## monoclinic indium telluride chloride (InTeCl) (P2_1/c, No. 14)
ML-r2SCAN+rVV10 shifted to the HSE06 gap results
refractive index at 589 nm (along c): 2.8

## rhombohedral Ge2 Mg1 O6 Zn1 (R3, No. 146)
ML-r2SCAN shifted to the HSE06 gap results
refractive index at 589 nm (along c): 1.9

## Sr2ZnAsP (Cmc21)
ML-r2SCAN+rVV10 shifted to the HSE06 gap results
refractive index at 589 nm (along c): 3.4

## monoclinic Li2 Rb2 S4 U1 (C2/m, No. 12)
ML-r2SCAN shifted to the HSE06 gap results
refractive index at 589 nm (along c): 2.1

## orthorhombic Ag1 Ga1 S1 Se1 (I2_12_12_1, No. 24)
ML-r2SCAN+rVV10 shifted to the HSE06 gap results
refractive index at 589 nm (along c): 2.8

## orthorhombic Ag1 C5 N5 Rb2 S5 Zn1 (Pmn2_1, No. 31)
ML-r2SCAN shifted to the HSE06 gap results
refractive index at 589 nm (along c): 1.8

## tetragonal manganese orthoarsenate (Mn3(AsO4)2) (I-4, No. 82)
ML-r2SCAN+U shifted to the HSE06 gap results
refractive index at 589 nm (along c): 1.9

## trigonal La1 Mn1 O6 Sb1 (P-31c, No. 163)
ML-r2SCAN shifted to the HSE06 gap results
refractive index at 589 nm (along c): 2.1

## rhombohedral Hg1 O6 Rb2 Se2 (R-3m, No. 166)
ML-r2SCAN shifted to the HSE06 gap results
refractive index at 589 nm (along c): 1.7

## Rb3NaFe2O8 (Pnma)
ML-r2SCAN+U shifted to the HSE06 gap results
refractive index at 589 nm (along c): 1.9

## Ge5Te2S8 (I-4)
ML-r2SCAN+rVV10 shifted to the HSE06 gap results
refractive index at 589 nm (along c): 2.6

## trigonal Ba3 Cu1 O6 Pb2 (P-3m1, No. 164)
ML-r2SCAN shifted to the HSE06 gap results
refractive index at 589 nm (along c): 2.2

## triclinic F8 K2 Pb1 U1 (P-1, No. 2)
ML-r2SCAN+U shifted to the HSE06 gap results
refractive index at 589 nm (along c): 1.6

## rhombohedral B3 H12 O6 P1 Se1 (R3m, No. 160)
ML-r2SCAN+rVV10 shifted to the HSE06 gap results
refractive index at 589 nm (along c): 1.6

## Fr6CaCr3F17 (P-1)
ML-r2SCAN shifted to the HSE06 gap + spin-orbit coupling results
refractive index at 589 nm (along c): 1.6

## orthorhombic cadmium selenate (CdSeO4) (Cmcm, No. 63)
ML-r2SCAN shifted to the HSE06 gap results
refractive index at 589 nm (along c): 1.8

## orthorhombic Bi1 I5 O15 Rb2 (Aem2, No. 39)
ML-r2SCAN shifted to the HSE06 gap + spin-orbit coupling results
refractive index at 589 nm (along c): 2.1

## ZnMgSnO4 (Imma)
ML-r2SCAN+U shifted to the HSE06 gap results
refractive index at 589 nm (along c): 1.9

## tetragonal As1 Be1 La1 O1 (P4/nmm, No. 129)
ML-r2SCAN shifted to the HSE06 gap results
refractive index at 589 nm (along c): 3.0

## rhombohedral Al2 F8 Ga1 Tl1 (R-3, No. 148)
ML-r2SCAN+rVV10 shifted to the HSE06 gap results
refractive index at 589 nm (along c): 1.6

## Na2TaPN4 (I-4)
ML-r2SCAN shifted to the HSE06 gap results
refractive index at 589 nm (along c): 2.2

## orthorhombic Cs1 N1 O1 Ti1 (Pca2_1, No. 29)
ML-r2SCAN shifted to the HSE06 gap results
refractive index at 589 nm (along c): 2.2

## orthorhombic K6 O6 Pu1 (C222, No. 21)
ML-r2SCAN shifted to the HSE06 gap results
refractive index at 589 nm (along c): 1.8